Machine-learning estimates, not calculations

| formula | method | remark | work of separation [J/m²] |
|---|---|---|---|
| Be (10-11)/CdSiAs2 (110) interface | estimated r2SCAN+rVV10 | this method failed a lab check: work of separation | 1.38 |
| I4/mcm Ta2B(101) on Pm-3m SrTiO3(100) | estimated r2SCAN+rVV10 | this method failed a lab check: work of separation | 3 |
| Co2MnSi (111)/ThOS (001) interface | estimated r2SCAN+rVV10 | this method failed a lab check: work of separation | 1.71 |
| AlAs (100)/AgAuF4 (100) interface | estimated r2SCAN+rVV10 | - | 3.38 |
| Li3As (0001)/CaF2 (111) interface | estimated r2SCAN+rVV10 | - | 0.56 |
| YbSi2 (11-20)/Sb2TeSe2 (0001) interface | estimated r2SCAN+rVV10 | this method failed a lab check: work of separation | 0.62 |
| ZnIn2Te4 (100)/PbZrO3 (001) interface | estimated r2SCAN+rVV10 | - | 0.42 |
| Ti5Si3 (10-11)/CoPt (100) interface | estimated r2SCAN+rVV10 | - | 4.97 |
| SiC (110) (F-43m)/NdAlO3 (10-14) interface | estimated r2SCAN+rVV10 | - | 3.11 |
| Sr (111) bonded to Nb-terminated Nb2AlC (0001) | estimated r2SCAN+rVV10 | this method has passed no lab check, and failed one on pairs that react | 2.08 |
| Pt (110)/KH (110) interface | estimated r2SCAN+rVV10 | this method failed a lab check: work of separation | 2.14 |
| Ta2B (101)/BaSrTi2O6 (100) [perovskite (110)] interface | estimated r2SCAN+rVV10 | this method failed a lab check: work of separation | 2.37 |